| Formula | Space group | Case | Functional | Remark | Result |
|---|---|---|---|---|---|
| amorphous Ti55Zn33Nb12 oxide | - | - | ML-DFT (r2SCAN) | a learned potential made the glass | total dielectric constant (electronic + ionic) 25.6 |
| Mg(10-10)/antimonene monolayer contact | - | - | ML-r²SCAN+rVV10 | - | unrelaxed interfacial cleavage energy 0.63 J/m2 |
| tetragonal La5MoPt4 | P4/mmm, No. 123 | - | ML-DFT (r2SCAN) | - | estimated E_gap 0.00 eV |
| InAs0.875Sb0.125/Zn0.875Mg0.125Te heterojunction (substrate: InP(001)) | - | - | ML-HSE06+SOC | this method failed a lab check | ΔEv (InAs0.875Sb0.125 relative to Zn0.875Mg0.125Te) 0.30 eV |
| triclinic (O4N2S6F4)(AsF6)2 | P-1, No. 2 | - | ML-r²SCAN+rVV10 | - | hole mass 15.2 m_0 |
| cubic HgIn4Te3 | P-43m, No. 215 | neutral V_In defect, In-rich limit | ML-r²SCAN+rVV10 | - | E_f 0.40 eV |
| Ti6WSi4 | P-3m1 | neutral Ti vacancy, Ti-rich | ML-DFT (r2SCAN) | - | E_f 2.10 eV |
| tetragonal CaW2As2 | I4/mmm, No. 139 | - | ML-DFT (r2SCAN) | without LO-TO splitting | highest Γ-point phonon frequency 258 cm-1 |
| Pm-3m TiRe(110) on R3m MoS2(0001) | - | - | ML-r²SCAN+rVV10 with HSE06 band edges | this method failed a lab check | n-type Schottky barrier height 0.62 eV |
| monoclinic DyMoGeSi | P21/m, No. 11 | neutral V_Dy defect, Dy-rich limit | ML-DFT (r2SCAN) | - | E_f 3.81 eV |
| orthorhombic AlPdB | Fdd2, No. 43 | - | ML-DFT (r2SCAN) | - | bulk resistivity at room temperature 39.1 μΩ·cm |
| orthorhombic ZnSiO3 | Fmmm, No. 69 | (115) surface plane | ML-DFT (r2SCAN) | - | ionization energy 7.33 eV |
| cubic Mn | I-43m, No. 217 | isolated In solute atom | ML-DFT (r2SCAN) | - | heat of solution ΔH_sol from the pure element -0.15 eV |
| Pb(111) on TiO2(110) (rutile structure) | - | - | ML-r²SCAN+rVV10 with HSE06 band edges | - | n-type Schottky barrier height 0.52 eV |
| ScAuGeTe3 | Cmcm | - | ML-r²SCAN+rVV10 | - | ΔHf -0.54 eV atom⁻¹ |
| CuZn(110) on B-ended W2B(001) (CuAl2 structure) | - | - | ML-r²SCAN+rVV10 | this method failed a lab check | reversible work per unit area to separate the interface into two free surfaces 3.15 J/m2 |
| face-centered cubic Au | - | isolated Fe solute atom | ML-DFT (r2SCAN) | - | heat of solution ΔH_sol from the pure element 0.48 eV |
| monoclinic ZnH18C19O2 | C2, No. 5 | C–O exchange defect, charge: 0 | ML-r²SCAN+rVV10 | - | total energy change on exchanging the positions of two nearby atoms 2.59 eV |
| amorphous ZrO2 with a W3La overlayer | - | - | ML-DFT (r2SCAN) | a learned potential made the glass; this method failed a lab check | WF_eff 3.57 eV |
| monoclinic Sr9Mg10In5Pd7Au7 | Pc, No. 7 | - | ML-DFT (r2SCAN) | - | estimated E_gap 0.00 eV |
| tetragonal Nb4Al2Bi3Sb3 | I4/mmm, No. 139 | - | ML-DFT (r2SCAN) | - | bulk modulus K 103 GPa |
| tetragonal ZnBeTe2 | I-42d, No. 122 | Be_i defect | ML-hybrid DFT (HSE06) | further charges may be stable | (1-/0) CTL above the VBM 2.20 eV |
| monoclinic Ba5SrO6 | C2/m, No. 12 | - | ML-DFT (r2SCAN) | without LO-TO splitting | highest Γ-point phonon frequency 375 cm-1 |
| monoclinic Fr3Rb2KI6 | C2/c, No. 15 | - | ML-r²SCAN+rVV10 | - | electron band mass 0.34 m_0 |
| rhombohedral Bi7ScMo6O30 | R-3, No. 148 | - | ML-r²SCAN+U | - | ΔHf -1.89 eV atom⁻¹ |
| amorphous Te0.86Ga0.09S0.05 | - | - | ML-r²SCAN+D3 | a learned potential made the glass | estimated Eg excluding tail states 0.87 eV |
| rhombohedral Zn4SSe3 | R3m, No. 160 | Se_Zn defect | ML-hybrid DFT (HSE06) | further charges may be stable | (1-/0) CTL above the VBM 1.80 eV |
| cubic YCl | Fd-3m, No. 227 | (100) surface plane | ML-DFT (r2SCAN) | - | γ_surf 0.30 J/m2 |
| Cs2AgTaTe4 | Fddd | - | ML-r²SCAN+rVV10 | - | directionally averaged lattice thermal conductivity κl at 300 K for a monoisotopic composition (Peierls–Boltzmann equation, r2SCAN) 0.37 W/(m K) |
| tetragonal CoPt(100)/cubic CdS(110) | - | - | ML-r²SCAN+rVV10 with HSE06 band edges | this method failed a lab check | n-type Schottky barrier height 0.20 eV |
| trigonal Rb12Pd3O5 | P321, No. 150 | - | ML-r²SCAN+rVV10 | - | estimated E_gap 0.00 eV |
| hexagonal Sc5Ge3 | P63/mcm, No. 193 | Ge–Sc exchange defect, charge: 0 | ML-DFT (r2SCAN) | - | total energy change on exchanging the positions of two nearby atoms 5.43 eV |